Surrogate-model predictions

hexagonal YSi2 (10-10)/orthorhombic LaInO3 (100) interface by ML-estimated r²SCAN+rVV10 (remark: this method failed a lab check: work of separation) -> interfacial work of separation 1.24 J/m^2
cubic ZnS (111)B/tetragonal TeO2 (110) interface by ML-estimated r²SCAN+rVV10 -> interfacial work of separation 0.64 J/m^2
Pd (111) coating on GaN (11−20) (wurtzite structure) by ML-estimated r²SCAN+rVV10 (remark: this method failed its lab check) -> interfacial work of separation 2.26 J/m^2
W (110) [Im-3m]/rhombohedral RbTmO2 (10-14) interface by ML-estimated r²SCAN+rVV10 (remark: this method failed a lab check: work of separation) -> interfacial work of separation 1.35 J/m^2
hexagonal Zr5Si3 (10-10)/tetragonal MgSiAs2 (110) interface by ML-estimated r²SCAN+rVV10 (remark: this method failed a lab check: work of separation) -> interfacial work of separation 2.53 J/m^2
I4/mmm NbGa3(101) on Cmcm ScGe2(010) by ML-estimated r²SCAN+rVV10 -> interfacial work of separation 2.5 J/m^2
cubic LaCd (111)/trigonal Ag2BaS2 (0001) interface by ML-estimated r²SCAN+rVV10 (remark: this method failed a lab check: work of separation) -> interfacial work of separation 2.23 J/m^2
Nb (110) coating on NaF (110) (rock salt structure) by ML-estimated r²SCAN+rVV10 (remark: this method failed a lab check: a work of adhesion's change between two substrates) -> interfacial work of separation 0.9 J/m^2
tetragonal Pt2Si (101)/hexagonal NiSb (10-10) interface by ML-estimated r²SCAN+rVV10 -> interfacial work of separation 1.67 J/m^2
tetragonal Ni2B (110)/hexagonal Pd2Si (11-21) interface by ML-estimated r²SCAN+rVV10 -> interfacial work of separation 3.8 J/m^2
cubic Si (100)/orthorhombic MoO3 (100) interface by ML-estimated r²SCAN+rVV10 -> interfacial work of separation 3.5 J/m^2
cubic Al (100)/rhombohedral Ti5Al2C3 (0001) interface by ML-estimated r²SCAN+rVV10 -> interfacial work of separation 3.97 J/m^2
rhombohedral Ni3S2 (01-12)/cubic KZnF3 (110) interface by ML-estimated r²SCAN+rVV10 (remark: this method failed a lab check: work of separation) -> interfacial work of separation 0.81 J/m^2
hexagonal Mg (10-10)/hexagonal WS2 (0001) interface by ML-estimated r²SCAN+rVV10 (remark: this method failed a lab check: work of separation) -> interfacial work of separation 0.62 J/m^2
I4/mmm HfH2(101) on P-421m BaS3(100) by ML-estimated r²SCAN+rVV10 (remark: this method failed a lab check: work of separation) -> interfacial work of separation 1.99 J/m^2
Fm-3m YP(100) on P-3m1 SrMg2N2(10-11) by ML-estimated r²SCAN+rVV10 (remark: this method failed a lab check: work of separation) -> interfacial work of separation 0.71 J/m^2
W (110) [Im-3m]/rhombohedral TlBiS2 (01-12) interface by ML-estimated r²SCAN+rVV10 (remark: this method failed a lab check: work of separation) -> interfacial work of separation 2.34 J/m^2
cubic AuZn (111)/cubic Nb3Te (100) interface by ML-estimated r²SCAN+rVV10 -> interfacial work of separation 3.06 J/m^2
cubic TmAu (111)/rhombohedral Y2C (10-14) interface by ML-estimated r²SCAN+rVV10 -> interfacial work of separation 2.04 J/m^2
orthorhombic NbB (001)/tetragonal WSi2 (101) interface by ML-estimated r²SCAN+rVV10 -> interfacial work of separation 5.52 J/m^2
cubic PtSn2 (110)/trigonal TiSe2 (0001) interface by ML-estimated r²SCAN+rVV10 -> interfacial work of separation 0.53 J/m^2
cubic InP (110)/rhombohedral NaTmS2 (10-14) interface by ML-estimated r²SCAN+rVV10 -> interfacial work of separation 0.56 J/m^2
F-43m GaN(100) on R3m GeTe(11-20) by ML-estimated r²SCAN+rVV10 -> interfacial work of separation 2.09 J/m^2
tetragonal TaNi2 (110)/orthorhombic ZrGe2 (010) interface by ML-estimated r²SCAN+rVV10 -> interfacial work of separation 3.71 J/m^2
tetragonal Mn2Au (103)/cubic Fe3Si (110) interface by ML-estimated r²SCAN+rVV10 -> interfacial work of separation 3.25 J/m^2
Pm-3m NbRh3(110) on P63/mcm Zr5Ge3(10-10) by ML-estimated r²SCAN+rVV10 -> interfacial work of separation 4.93 J/m^2
rhombohedral LiPb (11-20)/hexagonal LiPd (10-11) interface by ML-estimated r²SCAN+rVV10 -> interfacial work of separation 1.59 J/m^2
monoclinic LaNbO4 (010)/tetragonal LuPO4 (110) interface by ML-estimated r²SCAN+rVV10 -> interfacial work of separation 1.05 J/m^2
rhombohedral PtTe (0001)/trigonal SrMg2Sb2 (0001) interface by ML-estimated r²SCAN+rVV10 (remark: this method failed a lab check: work of separation) -> interfacial work of separation 0.62 J/m^2
I4/mcm Hf2Si(211) on Pm-3m Ca3BiN(110) by ML-estimated r²SCAN+rVV10 (remark: this method failed a lab check: work of separation) -> interfacial work of separation 1.14 J/m^2
Im-3m Li(100) on Fm-3m HoS(100) by ML-estimated r²SCAN+rVV10 -> interfacial work of separation 0.96 J/m^2
cubic Cr (100)/tetragonal InGaP2 (100) [zincblende (110)] interface by ML-estimated r²SCAN+rVV10 (remark: this method failed a lab check: work of separation) -> interfacial work of separation 2.46 J/m^2